Predictions of a model fitted to DFT for possibly hypothetical materials (not simulated directly):

Task: estimate the ML-r2SCAN+rVV10 result for the 1L-PbI2/Mg(0001) interface.
Answer: unrelaxed work of separation 0.19 J/m²

Q: What does ML-r2SCAN+rVV10 give for the 1L-WSSe (Se side down)/Rh(110) interface?
A: The unrelaxed work of separation is 1.41 J/m².

Task: estimate the ML-r2SCAN+rVV10 result for monolayer MoS2 on PdTe2.
Answer: unrelaxed work of separation 0.28 J/m²

Q: What does ML-r2SCAN+rVV10 give for the 1L-ZrS2/VTe2 interface?
A: The unrelaxed work of separation is 0.28 J/m².

Task: estimate the ML-r2SCAN+rVV10 result for the 1L-HfSe2/Sn(101) interface.
Answer: unrelaxed work of separation 0.39 J/m²

Q: What does ML-r2SCAN+rVV10 give for the 1L-SnO/Al(110) interface?
A: The unrelaxed work of separation is 0.63 J/m².

Q: What does ML-r2SCAN+rVV10 give for the 1L-MoTe2/Mo(110) interface?
A: The unrelaxed work of separation is 1.59 J/m².

Q: What does ML-r2SCAN+rVV10 give for the 1L-phosphorene/As(01-12) interface?
A: The unrelaxed work of separation is 0.39 J/m².

Task: estimate the ML-r2SCAN+rVV10 result for the 1L-α-In2Se3 (octahedral In down)/NbN(100) interface.
Answer: unrelaxed work of separation 1.88 J/m²

Q: What does ML-r2SCAN+rVV10 give for the 1L-BiOI/Sn(100) interface?
A: The unrelaxed work of separation is 0.30 J/m².

Q: What does ML-r2SCAN+rVV10 give for the 1L-ZrS3/TiN(100) interface?
A: The unrelaxed work of separation is 1.31 J/m².

Task: estimate the ML-r2SCAN+rVV10 result for the 1L-MoS2/W(110) interface.
Answer: unrelaxed work of separation 1.91 J/m²

Q: What does ML-r2SCAN+rVV10 give for the 1L-ZrS2/VSe2 interface?
A: The unrelaxed work of separation is 0.26 J/m².

Task: estimate the ML-r2SCAN+rVV10 result for the 1L-GaTe/NbN(100) interface.
Answer: unrelaxed work of separation 0.86 J/m²

Q: What does ML-r2SCAN+rVV10 give for the 1L-α-In2Se3 (octahedral In down)/Ni(111) interface?
A: The unrelaxed work of separation is 1.91 J/m².

Q: What does ML-r2SCAN+rVV10 give for the 1L-SnSe/AuAl2(111) interface?
A: The unrelaxed work of separation is 1.16 J/m².